| compound | symmetry | case | functional | remark | result |
|---|---|---|---|---|---|
| Be8Al2C3O17 | P-1 | - | ML-r²SCAN | - | rigidity modulus 120 GPa |
| Hg impurity in W at T = 450 K | - | - | ML-r²SCAN | - | grain boundary segregation free energy -1.79 eV |
| ordered Mg0.5Zn0.5Se | I-42d | substitutional Al impurity at the Zn site, growth conditions giving the lowest defect formation energy | ML-r2SCAN+rVV10 with HSE06 band edges | further charges may be stable | ΔHf (EF = E_VBM + Eg/2) -0.39 eV |
| amorphous Zn55Al23Mg22 oxide | - | - | ML-r²SCAN | a learned potential made the glass | total dielectric constant (electronic + ionic) 10.5 |
| Tl9Sb2AsCl18 | R3m | - | ML-r2SCAN+rVV10 | - | hole eff. mass 2.27 m_0 |
| P6/mmm ScB2(0001) with a Fm-3m YB12(111) overlayer | - | - | ML-r2SCAN+rVV10 | this method failed a lab check | ideal work of separation 6.45 J m-2 |
| Sc7Ge2N10 | P-3m1 | - | ML-r²SCAN | - | plasma frequency ωp 1.97 eV |
| P63/mmc Zn(0001) contact to P21/c Ba2Bi2O5(10-1) | - | - | ML-r2SCAN+rVV10 with HSE06 band edges | this method failed a lab check | ΦBn 0.60 eV |
| Cs3Ba2V4AuO13 | P2/m | - | ML-HSE06 | - | estimated band gap 3.54 eV |
| ilmenite-type MgMnO3 | - | temperature: 300 K | ML-r2SCAN+U | - | kL (no isotope scattering) 22.1 W/m-K |
| amorphous Hf19.7Mg15.8Si3.1O61.4 | - | - | ML-r²SCAN | a learned potential made the glass | total dielectric constant (electronic + ionic) 14.8 |
| Hf impurity in Al at T = 600 K | - | - | ML-r²SCAN | - | grain boundary segregation free energy -0.33 eV |
| Mg7HgZn56O64 | Cm | neutral Mg vacancy, Mg-rich | ML-r²SCAN | - | energy of formation 8.40 eV |
| YTaRu2Os2Sn2 | P-4m2 | substitutional Te impurity at the Ta site | ML-DD-RSH-CAM | further charges may be stable | ε(1+/0) − Ev 0.73 eV |
| Fr2Cs2Rb9Pa3Mn6S20 | C2/m | - | ML-r²SCAN | - | conduction-band effective mass 17.0 m_0 |
| ZrCu3 | Pmmn | (110) surface plane | ML-r²SCAN | - | work function Φ 4.24 eV |
| Rb3Cd3AsN2 | P-1 | Ba on Rb's site | an ML model of the study of a defect (r2SCAN, against HSE06's band edges) | further charges may be stable | defect formation energy at mid-gap under the most favorable growth conditions -0.01 eV |
| I-4 ZnIn2Se4(100)/Pnma GeSe(001) heterointerface, fit 2 | - | - | ML-r2SCAN+rVV10 with HSE06 band edges | - | valence band discontinuity ΔEv (positive if higher in ZnIn2Se4) -1.43 eV |
| CoO2(O2)·4H2O | C2/c | - | ML-r2SCAN+rVV10 | - | rigidity modulus 16.7 GPa |
| R-3c IrF3(10-14)/R-3m CuRhO2(10-14) heterointerface | - | - | ML-r2SCAN+rVV10 with HSE06 band edges | - | valence band discontinuity ΔEv (positive if higher in IrF3) 0.33 eV |
| SrCa2P2 | P-3m1 | Mn on Ca's site, in the growth that favours it most | ML-r2SCAN+rVV10 with HSE06 band edges | further charges may be stable | ΔHf (EF = E_VBM + Eg/2) 0.55 eV |
| AuIn2(111)–ML WSSe (Se side down) interface | - | - | ML-r2SCAN+rVV10 | - | rigid work of separation 0.39 J m-2 |
| amorphous Si–B–O–N (24.7 at.% Si, 15.1 at.% B, 36.7 at.% O and 23.5 at.% N) | - | - | ML-r2SCAN+rVV10 | a learned potential made the glass | energy of formation from the elements -2.01 eV per atom |
| Rh(100)–ML WSSe (Se side down) interface | - | - | ML-r2SCAN+rVV10 | - | rigid work of separation 1.38 J m-2 |